Predictions of a model fitted to DFT for materials that may not exist

[ML-r2SCAN meta-GGA] YRuSn₂ (Cmcm, No. 63): spectral width of the indefinite-permittivity range = 0.000 eV